Estimates from a network trained on simulations for real and hypothetical materials:

When tetragonal titanium aluminum germanide (Ti2AlGe) (P4/mmm, no. 123) is calculated with ML-r²SCAN, the ω_p is 4.53 eV.

When the V3B2–3C-SiC(001) interface is calculated with ML-r2SCAN with HSE06 band edges (remark: this method failed a lab check), the Φ_Bn is 0.38 eV.

When amorphous S0.47Se0.37Ge0.16 is calculated with ML-r2SCAN+D3 (remark: a learned potential made the glass), the predicted bandgap energy with band tails omitted is 2.06 eV.

When amorphous aluminum hafnium oxynitride (Hf/(Al+Hf) = 0.14, N/(N+O) = 0.5) is calculated with ML-r2SCAN+rVV10 (remark: a learned potential made the glass), the density is 4.37 g/cc.

We ran ML-r2SCAN+rVV10 on amorphous Ta59Zr34Nb7 oxide (remark: a learned potential made the glass) and found that its density is 6.79 g/cc.

We ran ML-r2SCAN+U+rVV10 on the (102) surface of Ni3(BO3)2 (Pnnm) and found that its surface energy γ is 1.17 J m-2.

We ran ML-HSE on Al_Zn in orthorhombic dysprosium zinc sulfide (Dy2ZnS4) (Pnma, no. 62) (remark: further charges may be stable; 4f levels left out) and found that its (+/0) thermodynamic transition level above the valence band edge is 3.28 eV.

We ran ML-r²SCAN on crystalline Zr3TiC4 on amorphous Al2O3 (remark: a learned potential made the glass) and found that its unrelaxed W_sep is 1.91 J m-2.

We ran ML-r²SCAN on orthorhombic Mn2GeS4 (Pnma, no. 62) (remark: without LO-TO splitting) and found that its highest phonon wavenumber at q = 0 (without LO–TO splitting) is 407 cm^-1.

We ran ML-r²SCAN on amorphous B66Mg34 oxynitride with 13% N (remark: a learned potential made the glass) and found that its dielectric constant κ (static) is 6.22.

When tetragonal titanium niobium tin oxide (TiNb6Sn2O12) (P4/mmm, no. 123) is calculated with ML-r²SCAN, the formation energy from the elements is -2.40 eV/atom.

When cubic Dy12Ga3AgTeS6 (F-43m, no. 216) is calculated with ML-r²SCAN, the ω_p is 1.87 eV.

When hexagonal tantalum beryllium boride (TaBe3B2) (P6/mmm, no. 191) is calculated with ML-r²SCAN, the G is 201 GPa.

When the (112) facet of tetragonal manganese palladium phosphide (Mn2Pd4P) (P-4m2, no. 115) is calculated with ML-r²SCAN, the E_vac − E_F is 4.58 eV.

We ran ML-r2SCAN+rVV10 on S/Se site exchange in monoclinic SSe2 (C2, no. 5) (charge: 0) and found that its energy cost of swapping two nearby atoms is 0.18 eV.

When the (114) surface of Ta6Nb5Pt (Immm) is calculated with ML-GGA-PBEsol, the surface energy γ is 2.63 J m-2.